Surrogate-model predictions for possibly hypothetical materials (not simulated directly).

Crystal, Symmetry, Case, Theory, Remark, Result
NaTaO3, Pmc21, (010) surface, ML-r2SCAN+rVV10, -, surface energy 1.2 J/m²
Th5Pb3Ge, P63/mcm, -, ML-DFT (r2SCAN), -, formation energy -0.6 eV per atom
NbMn4Sn, F-43m, -, ML-DFT (r2SCAN), -, plasma frequency 2.1 eV
1T-TaS2/ML MoSe2 junction, -, -, ML-r2SCAN+rVV10, -, unrelaxed work of separation 0.3 J/m²
Ti3AlC2/InP(001), -, -, ML-DFT (r2SCAN), -, interface energy -1.0 J/m²
"NiSi2(110) deposited on CaSb2O6(10-11), lattice match 4", -, -, ML-r2SCAN+rVV10 with HSE06 band edges, this method failed a lab check, electron barrier 0.7 eV
amorphous Zn0.58Sn0.28Ga0.14O1.35, -, -, ML-DFT (r2SCAN), a learned potential made the glass, static dielectric constant 14
"CrBr3(0001) on a ScAlN2(100) [wurtzite (11-20)] substrate, lattice match 3", -, -, ML-r2SCAN+rVV10 with HSE06 band edges, -, valence offset (film less substrate) -1.7 eV
amorphous Sc82Hf12In6 oxide, -, -, ML-DFT (r2SCAN), a learned potential made the glass, static dielectric constant 20
amorphous Ge0.58Al0.31Y0.11O1.79, -, -, an ML model of a learned potential, -, density 3.6 g/cm³
"PtAl(100)/Cu6Sn5(001), lattice match 3", -, -, ML-r2SCAN+rVV10, this method failed a lab check, work of separation 2.2 J/m²
rhombohedral La2Ir2InSn3(11-20), R-3, -, ML-DFT (r2SCAN), -, work function 3.7 eV
HfO3, I4/mcm, -, ML-DFT (r2SCAN), -, mean electron effective mass 0.8 electron masses
trigonal C3S, P-3, -, ML-DFT (r2SCAN), -, mean electron effective mass 0.5 electron masses
triclinic C14H28CoN2O12(100), P-1, from the bulk band edges, ML-hybrid DFT (HSE06), -, ionization potential 6.3 eV
orthorhombic Ca4PdZn3(201), Pmm2, -, ML-DFT (r2SCAN), -, work function 3.0 eV